Machine-learning estimates, not calculations

With surrogate r²SCAN+rVV10, we obtain for the LaPt2(110) [Fd-3m]/LaRh(010) [Cmcm] interface a work of separation of 2.46 J m⁻².
Calculations on Pm-3m TiTc(111) on Fm-3m ThN(100) with surrogate r²SCAN+rVV10 yield a work of separation of 3.41 J m⁻².
Calculations on Pm-3m TbZn(110) on Fm-3m HfB12(110) with surrogate r²SCAN+rVV10 yield a work of separation of 3.74 J m⁻².
With surrogate r²SCAN+rVV10, we obtain for the WSi2(110) [I4/mmm]/SrTl(110) [Pm-3m] interface a work of separation of 2.07 J m⁻².
Calculations on the Cu2CdSiSe4(010) [Pmn21]/SnTe(111) [Fm-3m] interface with surrogate r²SCAN+rVV10 yield a work of separation of 0.31 J m⁻².
With surrogate r²SCAN+rVV10, we obtain for the Mo2C(010) [Pbcn]/TiO2(101) [P42/mnm] interface (remark: this method failed a lab check: work of separation) a work of separation of 2.97 J m⁻².
With surrogate r²SCAN+rVV10, we obtain for the Pt2Si3(0001) [P63/mmc]/ErAs(100) [Fm-3m] interface a work of separation of 1.66 J m⁻².
With surrogate r²SCAN+rVV10, we obtain for the HoS(100) [Fm-3m]/MoO2(001) [P42/mnm] interface a work of separation of 1.93 J m⁻².
Calculations on the CoSi(110) [P213]/LaNi2(111) [Fd-3m] interface with surrogate r²SCAN+rVV10 yield a work of separation of 3.12 J m⁻².
With surrogate r²SCAN+rVV10, we obtain for Fm-3m Al(110) on P3121 BeF2(10-11) (remark: this method failed a lab check: work of separation) a work of separation of 0.64 J m⁻².
Calculations on the NbP(001) [I41md]/TaP(001) [I41md] interface with surrogate r²SCAN+rVV10 yield a work of separation of 6.73 J m⁻².
Calculations on the V3S(101) [I-42m]/Ni2Ge(001) [Pnma] interface with surrogate r²SCAN+rVV10 yield a work of separation of 3.65 J m⁻².
With surrogate r²SCAN+rVV10, we obtain for the Nb(110) [Im-3m]/TiSi2(010) [Fddd] interface a work of separation of 4.02 J m⁻².
Calculations on the YSi(001) [Cmcm]/ZnO(10-10) [P63mc] interface with surrogate r²SCAN+rVV10 (remark: this method failed a lab check: work of separation) yield a work of separation of 2.39 J m⁻².
Calculations on the ThNiSn(110) [F-43m]/SrTe(100) [Fm-3m] interface with surrogate r²SCAN+rVV10 yield a work of separation of 0.87 J m⁻².
With surrogate r²SCAN+rVV10, we obtain for the VNi3(001) [I4/mmm]/BaTiF6(11-20) [R-3m] interface (remark: this method failed a lab check: work of separation) a work of separation of 0.97 J m⁻².
Calculations on the Nb3Ge(111) [Pm-3n]/Ag2BaS2(0001) [P-3m1] interface with surrogate r²SCAN+rVV10 (remark: this method failed a lab check: work of separation) yield a work of separation of 2.57 J m⁻².
Calculations on the PrOBr(001) [P4/nmm]/LaSF(001) [P4/nmm] interface with surrogate r²SCAN+rVV10 yield a work of separation of 0.69 J m⁻².
With surrogate r²SCAN+rVV10, we obtain for P63/mmc Ti3AlC2(0001) on Cmcm ScGe(111) a work of separation of 3.24 J m⁻².
Calculations on the LaSn3(100) [Pm-3m]/LuS(100) [Fm-3m] interface with surrogate r²SCAN+rVV10 yield a work of separation of 1.38 J m⁻².
Calculations on the AuZn(110) [Pm-3m]/Ti(10-11) [P63/mmc] interface with surrogate r²SCAN+rVV10 yield a work of separation of 3.49 J m⁻².
Calculations on the Pb(111)–olivine-type BeAl2O4(101) interface with surrogate r²SCAN+rVV10 (remark: this method failed a lab check: a work of adhesion's change between two substrates) yield a work of separation of 0.68 J m⁻².
Calculations on R-3m PtCoO2(01-12) on P63/mmc NiSb(10-11) with surrogate r²SCAN+rVV10 yield a work of separation of 1.86 J m⁻².
With surrogate r²SCAN+rVV10, we obtain for the TaN(11-20) [P-6m2]/KH(110) [Fm-3m] interface (remark: this method failed a lab check: work of separation) a work of separation of 1.36 J m⁻².